Estimated by a model fitted to DFT

compound & theory & remark & work of separation [J/m²] \\
\hline
P6222 NbSi2(10-10) on Pn-3m Ag2O(110) & surrogate r2SCAN+rVV10 & this method failed a lab check: work of separation & 3.45 \\
RbBr(100) covered by VN(100) & surrogate r2SCAN+rVV10 & this method failed a lab check: work of separation & 0.36 \\
Mo3Te4(10-11) covered by Ti2Se(100) & surrogate r2SCAN+rVV10 & - & 1.78 \\
ZrRh3(110) covered by Na(110) & surrogate r2SCAN+rVV10 & - & 1.62 \\
Cu(110) covered by ZrSiS(001) & surrogate r2SCAN+rVV10 & - & 1.48 \\
Fm-3m Cu(111) on Fm-3m Mg2Ge(110) & surrogate r2SCAN+rVV10 & this method failed a lab check: work of separation & 2.17 \\
YFeO3(001) covered by Pt(110) & surrogate r2SCAN+rVV10 & this method failed a lab check: work of separation & 2.35 \\
Cu2SiS3(010) covered by InTaO4(110) & surrogate r2SCAN+rVV10 & - & 1.3 \\